ML-DFT (r2SCAN) predicts that monoclinic Zr₁₅Si₅Sn₃Pb₉Se₄ (P2, no. 3) has a formation energy of -0.74 eV/atom. ML-hybrid DFT (HSE06) gives cubic Rb₂GeTe₃ (Pm3̄n, no. 223) an electronic permittivity of 5.12. ML-DFT (r2SCAN) gives trigonal Ca₂Al₉Ni₇Rh (P3̄m1, no. 164) a phonon-limited resistivity at 300 K of 11.7 μΩ cm. ML-DFT (r2SCAN) predicts that monoclinic Gd₂ZnNiO₆ (P2₁/c, no. 14) has a shear modulus of 77 GPa.